Estimated by a model fitted to DFT

When trigonal Mg3Sb2(10-11) with a hexagonal Os(10-10) overlayer is calculated with estimated r2SCAN+rVV10 (remark: this method failed a lab check: work of separation), the work of separation W_sep is 2.3 J m-2.
When cubic HoHg(111) with a hexagonal C(0001) overlayer is calculated with estimated r2SCAN+rVV10, the work of separation W_sep is 1 J m-2.
We ran estimated r2SCAN+rVV10 on Fm-3m NdSb(100) on F-43m GaAs(100) (remark: this method failed a lab check: work of separation) and found that its work of separation W_sep is 1 J m-2.
We ran estimated r2SCAN+rVV10 on orthorhombic YGe(111) with a tetragonal TiAl(110) overlayer and found that its work of separation W_sep is 2.2 J m-2.
We ran estimated r2SCAN+rVV10 on P-421c Pd4S(001) on Fm-3m Pb(100) and found that its work of separation W_sep is 2.8 J m-2.
We ran estimated r2SCAN+rVV10 on Sr(111) on TaN-ended TaN(10−11) (tungsten carbide structure) (remark: this method has passed no lab check, and failed one on pairs that react) and found that its work of separation W_sep is 2.2 J m-2.
We ran estimated r2SCAN+rVV10 on the Li(110)/Mo-ended Mo2B(001) interface (remark: this method has passed no lab check, and failed one on pairs that react) and found that its work of separation W_sep is 2.2 J m-2.
When tetragonal SrS2(100) with a hexagonal AlN(10-10) overlayer is calculated with estimated r2SCAN+rVV10, the work of separation W_sep is 0.9 J m-2.
We ran estimated r2SCAN+rVV10 on tetragonal AlInP2(100) [zincblende (110)] with a hexagonal Nb3Se4(10-10) overlayer (remark: this method failed a lab check: work of separation) and found that its work of separation W_sep is 1.1 J m-2.
We ran estimated r2SCAN+rVV10 on cubic LaMg3(111) with a tetragonal NbRu(101) overlayer and found that its work of separation W_sep is 2.9 J m-2.
When rhombohedral SrCeN2(10-14) with a hexagonal Sm(0001) overlayer is calculated with estimated r2SCAN+rVV10 (remark: this method failed a lab check: work of separation), the work of separation W_sep is 1.8 J m-2.
When P6222 NbGe2(0001) on P4/mmm NbRu(110) is calculated with estimated r2SCAN+rVV10, the work of separation W_sep is 4.3 J m-2.